At the ML-DFT-r2SCAN level, CaHf$_{2}$Mn$_{9}$ [#166] shows an elastic stiffness constant C$_{12}$ of 16 GPa.
According to ML-DFT-r2SCAN, Pd$_{6}$SnBi [#123] has a largest principal plasma frequency of 3.7 eV.
According to ML-r2SCAN+rVV10 shifted to the HSE06 gap, BaSrTeAs2 [Pbca] has a predicted absorption threshold measured from the band-gap energy of 0.18 eV.
According to ML-DFT-r2SCAN, MgTaO$_{3}$F [#2] has a predicted smallest valence-to-conduction band separation at the same k-point of 5.3 eV.